Values estimated by a neural network for materials that may not exist (not first-principles results).

ML-r²SCAN run on amorphous Sb–P–Te (19 at.% Sb, 3 at.% P and 78 at.% Te) (remark: a learned potential made the glass) finished: DC dielectric constant = 42
ML-r²SCAN run on amorphous Hf60Si40 oxide (remark: a learned potential made the glass) finished: DC dielectric constant = 11
ML-r²SCAN run on amorphous Ge12Fe88 (remark: a learned potential made the glass) finished: DC dielectric constant = 13
ML-r²SCAN run on amorphous Si23Pb8Se69 (remark: a learned potential made the glass) finished: DC dielectric constant = 8